- HfSn on Ge(110): ML-r²SCAN with HSE06 band edges (remark: this method failed a lab check) electron barrier 0.5 eV
- MgCd7O8 (P3m1), Ho on Cd's site: ML-HSE06 (remark: further charges may be stable; 4f levels left out) transition level above valence band (+1/0) 1.4 eV